Rough figures, taken from calculations and perturbed at random

{"compound": "HfO2", "space_group": "Pca21", "system": "Sr on Hf's site next to Ta on Hf's site", "method": "approximate HSE", "E_bind (Sr_Hf²⁻ + Ta_Hf⁺ → (Sr_Hf-Ta_Hf)⁻, energy released on pairing) [eV]": 0.75}
{"compound": "monoclinic zirconia", "system": "complex of a Sr-for-Zr substitution and a vacancy on the O sublattice (Sr_Zr–V_O)", "method": "approximate HSE", "E_bind (Sr_Zr²⁻ + V_O²⁺ → (Sr_Zr-V_O)⁰, energy released on pairing) [eV]": 1.7}
{"compound": "tetragonal strontium titanate", "space_group": "No. 140", "system": "complex of an Al-for-Ti substitution and a Sc-for-Ti substitution (Al_Ti–Sc_Ti)", "method": "approximate HSE", "remark": "sensitive to the host's soft mode; the perfect host can distort, which the reference lacks", "E_bind (Al_Ti⁻ + Sc_Ti⁻ → (Al_Ti-Sc_Ti)²⁻, energy released on pairing) [eV]": -0.12}
{"compound": "boron nitride", "space_group": "No. 216", "system": "complex of a C-for-B substitution and a Mg-for-B substitution (C_B–Mg_B)", "method": "approximate HSE", "E_bind (C_B⁻ + Mg_B⁻ → (C_B-Mg_B)²⁻, energy released on pairing) [eV]": 0.05}
{"compound": "zinc-blende GaSb", "space_group": "F-43m", "system": "Ga on Sb's site next to Si on Sb's site", "method": "approximate HSE", "remark": "Ga_Sb(-1) may not be converged", "E_bind (Ga_Sb⁻ + Si_Sb⁻ → (Ga_Sb-Si_Sb)²⁻, energy released on pairing) [eV]": -0.59}
{"compound": "diamond-cubic Ge", "space_group": "Fd-3m", "system": "Sb on Ge's site next to a vacancy of Ge", "method": "approximate HSE", "E_bind (Sb_Ge⁺ + V_Ge³⁻ → (Sb_Ge-V_Ge)²⁻, energy released on pairing) [eV]": 1.54}
{"compound": "sinoite (disilicon dinitride oxide)", "system": "complex of a F-for-O substitution and a F-for-O substitution (F_O–F_O)", "method": "approximate HSE", "E_bind (F_O⁻ + F_O⁺ → (F_O-F_O)⁰, energy released on pairing) [eV]": 0.31}
{"compound": "cubic gallium arsenide", "system": "complex of a N-for-As substitution and a vacancy on the Ga sublattice (N_As–V_Ga)", "method": "approximate HSE", "remark": "v_Ga can rearrange into a lower defect", "E_bind (Fermi level at the conduction band minimum, energy released on pairing) [eV]": 0.17}